ML estimates

[ML-RPBE] tantalum zirconium chromium carbide Ta5ZrCrC5 [P4/nmm], (001) face: adsorption energy of O by RPBE = -0.35 eV
[ML-r2SCAN] (13-41) Mg7Nb(BO3)6 surface [R-3], from the bulk band edges: ionization potential = 4.00 eV